# Values estimated by a neural network for possibly hypothetical materials

V$_{12}$Li$_{5}$O$_{30}$ (P2/m)
functional: ML-r2SCAN
bulk modulus: 80 GPa